{"compound": "(C₁₀H₁₀N₂I)(PF₆)", "space_group": "C2/m, no. 12", "method": "ML-HSE06", "estimated band gap [eV]": 4.05}
{"compound": "Fm-3m Li3Sb(110) on Pnnm RuSb2(101)", "method": "ML-r2SCAN+rVV10 with HSE06 band edges", "valence band offset Ev(film) − Ev(substrate) [eV]": -0.06}
{"compound": "hexagonal WC(10-10) on an Ag₄GeS₄(110) [P4₂/n] substrate", "method": "ML-r2SCAN+rVV10 with HSE06 band edges", "remark": "this method failed a lab check", "barrier height ΦBn [eV]": 0.99}
{"compound": "AuGaSiF₆", "space_group": "C222₁, no. 20", "method": "ML-HSE06", "estimated band gap [eV]": 2.81}
{"compound": "GeB4Se4", "space_group": "I-4", "system": "B on Se's site, in the growth that favours it most", "method": "ML-r2SCAN+rVV10 with HSE06 band edges", "remark": "further charges may be stable", "formation energy (EF = Eg/2) [eV]": 2.30}
{"compound": "CsNaPuBr₆", "space_group": "P-31c, no. 163", "method": "ML-r2SCAN+rVV10", "CBM effective mass [mₑ]": 35}
{"compound": "cubic KMgF₃(110)/cubic Si(100) interface, fit 4", "method": "ML-r2SCAN+rVV10 with HSE06 band edges", "valence band offset Ev(film) − Ev(substrate) [eV]": -6.63}
{"compound": "Zr3Pd2Al7", "space_group": "R-3m", "system": "(0001) surface", "method": "ML-r²SCAN", "work function [eV]": 4.07}
{"compound": "hexagonal ZrNi₃(10-11) on a tetragonal Cu₂ZnGeSe₄(001) substrate, fit 2", "method": "ML-r2SCAN+rVV10 with HSE06 band edges", "remark": "this method failed a lab check", "barrier height ΦBn [eV]": 0.33}
{"compound": "UCu₂As₂(10-12) surface", "space_group": "P-3m1, no. 164", "method": "ML-r2SCAN+rVV10", "surface energy per unit area [J/m2]": 1.11}
{"compound": "InFeN₂", "space_group": "I-42d, no. 122", "system": "iron monovacancy", "method": "ML-HSE06", "remark": "further charges may be stable", "(0/-) thermodynamic transition level above the valence band edge [eV]": 1.54}
{"compound": "Y₄V₂O₁₁", "space_group": "P-1, no. 2", "method": "ML-r2SCAN+U", "elastic shear modulus [GPa]": 51}
{"compound": "non-crystalline Ge₃₁Te₅₄Se₁₅", "method": "ML-HSE06", "remark": "a learned potential made the glass", "estimated bandgap without tail states [eV]": 1.37}
{"compound": "Fm-3m BaF2(111) on P63/mmc MoTe2(0001)", "method": "ML-r2SCAN+rVV10", "remark": "this method failed a lab check", "work of separation [J/m2]": 0.27}
{"compound": "Cr₃Nb on an a-ZrO₂ substrate, with 7 O/nm² at the interface", "method": "ML-r²SCAN", "remark": "a learned potential made the glass", "work of separation W_sep without relaxation [J/m2]": 2.98}
{"compound": "CrSbO3", "space_group": "P-1", "method": "ML-r2SCAN+U", "bulk elastic modulus [GPa]": 67}
{"compound": "KCeMnWO6", "space_group": "R3m", "method": "ML-HSE06", "ε∞": 4.45}
{"compound": "P63/mcm Nb5N6(10-10) on Pnna GeAsTe(001)", "method": "ML-r2SCAN+rVV10", "remark": "this method failed a lab check", "work of separation [J/m2]": 1.77}
{"compound": "cubic KMnF₃(110)/cubic LaAlO₃(100) interface, fit 2", "method": "ML-r2SCAN+rVV10 with HSE06 band edges", "valence band offset Ev(film) − Ev(substrate) [eV]": 0.25}
{"compound": "PbZn2GaPO7", "space_group": "Pc", "method": "ML-r²SCAN", "bulk elastic modulus [GPa]": 80}
{"compound": "GaP/Hg₀.₁₈₇₅Mg₀.₈₁₂₅S₀.₇₅Se₀.₂₅ on a (001) AlAs₀.₃₁₂₅P₀.₆₈₇₅ substrate", "method": "ML-HSE06 + spin-orbit coupling", "remark": "this method failed a lab check", "valence band offset Ev(first layer) − Ev(second layer) [eV]": 1.17}
{"compound": "NdRu₂O₅", "space_group": "C2/c, no. 15", "system": "paired Nd-on-O and O-on-Nd antisites, charge: 0", "method": "ML-r²SCAN", "E_f (close antisite pair) [eV]": 7.96}
{"compound": "Ra₃BN₃", "space_group": "Pnma, no. 62", "system": "temperature: 300", "method": "ML-r²SCAN", "average LTC at 300 K excluding isotope scattering, from r2SCAN Boltzmann transport calculations [W/m·K]": 0.99}
{"compound": "Hf₄AlGeN₂", "space_group": "P-6m2, no. 187", "method": "ML-r²SCAN", "bulk elastic modulus [GPa]": 173}
{"compound": "KPtCl₃", "space_group": "Pm-3m, no. 221", "method": "ML-r2SCAN+rVV10", "remark": "without LO-TO splitting", "highest-frequency Γ mode without LO–TO splitting [cm⁻¹]": 314}
{"compound": "Zr₂PS₂ bilayer", "method": "ML-r2SCAN+rVV10", "remark": "this method failed a lab check", "work of separation [J/m2]": 0.327}
{"compound": "trigonal Ag₂BaS₂(0001)/kesterite-type Cu₂ZnSnS₄(100) interface", "method": "ML-r2SCAN+rVV10 with HSE06 band edges", "valence band offset Ev(film) − Ev(substrate) [eV]": 0.52}
{"compound": "YRu₂RhC", "space_group": "P4/mmm, no. 123", "method": "ML-r²SCAN", "formation energy per atom [eV per atom]": -0.33}
{"compound": "SrRu₂C₂", "space_group": "Fddd, no. 70", "method": "ML-r²SCAN", "bulk elastic modulus [GPa]": 191}
{"compound": "Bi₃SbSe₆", "space_group": "P2₁/m, no. 11", "system": "neutral selenium monovacancy, Se-rich growth conditions", "method": "ML-r2SCAN+rVV10", "energy of formation [eV]": 1.49}
{"compound": "cubic ZrMo₂(111)/hexagonal Ho(0001) interface", "method": "ML-r2SCAN+rVV10", "remark": "this method failed a lab check", "work of separation [J/m2]": 4.28}
{"compound": "a-SiO₂/a-HfO₂ (oxide layer: 75% P + 25% Ga)", "method": "ML-r²SCAN", "remark": "a learned potential made the glass; this method failed a lab check; the HfO2 is largely crystalline", "threshold voltage shift ΔVth [V]": -0.298}